Predictions of a model fitted to DFT for known or invented materials.

1. interface between Zr5Ge3 and AlGaN2 (0001): ML-r²SCAN with HSE06 band edges (remark: this method failed a lab check) electron barrier 0.9 eV
2. Ta5Si3 on c-BN(001): ML-r²SCAN with HSE06 band edges (remark: this method failed a lab check) electron barrier 3.1 eV